1. cubic Na3Te4 (space group I-43d, cubic): ML-r²SCAN+rVV10 reflectivity (450 nm) 27.9 %
2. InGa2Sc3 (space group Pn-3m): ML-r2SCAN reflectivity (450 nm) 53.5 %
3. Zr2MoIr (space group P4/mmm): ML-r2SCAN reflectivity (450 nm) 53.1 %
4. cubic La16Al2Zn3Ag2 (space group Pm-3m, cubic): ML-r2SCAN reflectivity (450 nm) 65.9 %
5. cubic Ho4RuAg (space group F-43m, cubic): ML-r2SCAN reflectivity (450 nm) 56.6 %
6. orthorhombic La6InSn (space group Ama2, orthorhombic): ML-r2SCAN reflectivity (450 nm) 59.9 %
7. hexagonal TaZr2B6 (space group P6/mmm, hexagonal): ML-r2SCAN reflectivity (450 nm) 46.2 %
8. monoclinic SrInRh3Au (space group Cm, monoclinic): ML-r2SCAN reflectivity (450 nm) 54.5 %
9. tetragonal Tc2PdPtCu2In2 (space group P-4m2, tetragonal): ML-r2SCAN reflectivity (450 nm) 51.1 %
10. tetragonal Ta5Mn12V15Bi8 (space group P4/mmm, tetragonal): ML-r2SCAN reflectivity (450 nm) 51.4 %
11. cubic Hf2Pd (space group Fd-3m, cubic): ML-r2SCAN reflectivity (450 nm) 49.9 %
12. tetragonal Ca15AlFe4Ag2Pd8 (space group P4/mmm, tetragonal): ML-r2SCAN reflectivity (450 nm) 52.2 %